Estimated by a model fitted to DFT

Q: What does ML-r2SCAN+rVV10 give for C2/c Nb2O5(001) on Pnma BaBr2(101)?
A: The work of interfacial separation is 0.6 J m-2.

Task: estimate the ML-r2SCAN+rVV10 result for a Fm3̄m Ir(100)/Pnma ThS₂(100) stack (remark: this method failed a lab check: work of separation).
Answer: work of interfacial separation 2.4 J m-2

Q: What does ML-r2SCAN+rVV10 give for a Pm3̄m Pd₃Sn(111)/I4₁/amd YSi₂(001) stack?
A: The work of interfacial separation is 2.7 J m-2.

Q: What does ML-r2SCAN+rVV10 give for a Fm3̄m Fe₃Al(111)/F4̄3m GaAs(111)B stack (remark: this method failed a lab check: work of separation)?
A: The work of interfacial separation is 2.8 J m-2.

Task: estimate the ML-r2SCAN+rVV10 result for P63/m Nb3S4(10-10) on Fm-3m K2SnCl6(100) (remark: this method failed a lab check: work of separation).
Answer: work of interfacial separation 0.8 J m-2

Task: estimate the ML-r2SCAN+rVV10 result for Si-terminated RuSi(111) (caesium chloride structure) covered by TiAl(101) (remark: this method has passed no lab check, and failed one on pairs that react).
Answer: work of separation (WoS) 3.3 J m-2

Task: estimate the ML-r2SCAN+rVV10 result for a Pnma Pt₃Ge₂(001)/P6₃/mmc Pt₂Si₃(101̄0) stack.
Answer: work of interfacial separation 2 J m-2

Q: What does ML-r2SCAN+rVV10 give for Pm-3m MgPd(110) on Pm-3m TiIr3(110)?
A: The work of interfacial separation is 3.5 J m-2.

Q: What does ML-r2SCAN+rVV10 give for an I4/mcm Mo₅Si₃(100)/Pna2₁ BeSiN₂(010) stack (remark: this method failed a lab check: work of separation)?
A: The work of interfacial separation is 2.6 J m-2.

Q: What does ML-r2SCAN+rVV10 give for an I4₁md TaAs(001)/P6/mmm LaZn₅(112̄1) stack?
A: The work of interfacial separation is 3.6 J m-2.

Q: What does ML-r2SCAN+rVV10 give for a Pm3̄m ScAl₃(100)/Fm3̄m TbAs(100) stack?
A: The work of interfacial separation is 1.8 J m-2.

Task: estimate the ML-r2SCAN+rVV10 result for a Fm3̄m TbTe(100)/Pm3̄m Ti₃AlN(100) stack.
Answer: work of interfacial separation 1.4 J m-2

Task: estimate the ML-r2SCAN+rVV10 result for an I4/mcm W₂B(101)/Fd3̄m ZrMo₂(111) stack.
Answer: work of interfacial separation 5.7 J m-2

Q: What does ML-r2SCAN+rVV10 give for Pm-3m PrHg(111) on Fm-3m Ca(100)?
A: The work of interfacial separation is 1.4 J m-2.

Task: estimate the ML-r2SCAN+rVV10 result for a R3̄c Ga₂O₃(101̄1)/P2/c InNbO₄(010) stack.
Answer: work of interfacial separation 1.4 J m-2

Q: What does ML-r2SCAN+rVV10 give for a Fm3̄m Pt(110)/Fd3̄m YPt₂(110) stack?
A: The work of interfacial separation is 4.6 J m-2.

Q: What does ML-r2SCAN+rVV10 give for an I4/mcm Ta₅Si₃(101)/C2/m Pt₃Si(111̄) stack?
A: The work of interfacial separation is 4.5 J m-2.

Q: What does ML-r2SCAN+rVV10 give for an Ibam Ba₂ZnAs₂(010)/I4̄2d AgGaTe₂(101) stack?
A: The work of interfacial separation is 0.7 J m-2.

Task: estimate the ML-r2SCAN+rVV10 result for a Pm3̄m ScAl₃(100)/P6₃/mmc Co(0001) stack.
Answer: work of interfacial separation 3.8 J m-2

Q: What does ML-r2SCAN+rVV10 give for an I4/mmm HfH₂(112)/P6₃/mmc MnTe(101̄2) stack (remark: this method failed a lab check: work of separation)?
A: The work of interfacial separation is 1.3 J m-2.

Task: estimate the ML-r2SCAN+rVV10 result for a Pnma AlO₂H(100)/P2₁/c La₂SiO₅(010) stack.
Answer: work of interfacial separation 0.7 J m-2

Task: estimate the ML-r2SCAN+rVV10 result for a P6₃/mmc La(0001)/Fm3̄m Rh(100) stack.
Answer: work of interfacial separation 4.5 J m-2

Task: estimate the ML-r2SCAN+rVV10 result for a P3̄m1 Ti₂O(011̄1)/C2/m NbSb₂(201̄) stack.
Answer: work of interfacial separation 2.4 J m-2

Q: What does ML-r2SCAN+rVV10 give for a P4/nmm Ta₂Se(001)/Pca2₁ ZrO₂(100) stack (remark: this method failed a lab check: work of separation)?
A: The work of interfacial separation is 0.4 J m-2.